Estimated by a model fitted to DFT

surrogate HSE06 predicts that K on Si's site next to interstitial H in 4H-SiC (P63mc) (remark: shallow levels aren't counted) has a charge-state transition level (-1/-2) referenced to the VBM of 2.15 eV.

ML-HSE06 gives Ta migration by the interstitial mechanism in Al2O3 (C2/m) (θ-phase, charge +2) a migration barrier of 1.35 eV.

ML-HSE06 gives interstitial Co next to interstitial Mn in HfO2 (Pca21) (remark: shallow levels aren't counted) a charge-state transition level (-1/-2) referenced to the VBM of 5.08 eV.

ML-HSE06 predicts that Hf-site Ti adjacent to Zr-site Ge in monoclinic HZO (Pc) (alloy in an ordered configuration) (remark: shallow levels aren't counted) has a charge-state transition level (-3/-4) referenced to the VBM of 5.35 eV.

surrogate HSE06 predicts that substitutional Sn adjacent to substitutional Cl in cubic diamond (carbon) (remark: shallow levels aren't counted) has a charge-state transition level (0/-1) under the CBM of 1.71 eV.

surrogate HSE06 gives Si-site Zr adjacent to O-site Ga in alpha-quartz silica a binding energy for EF at midgap (> 0 is attractive) of 0.8 eV.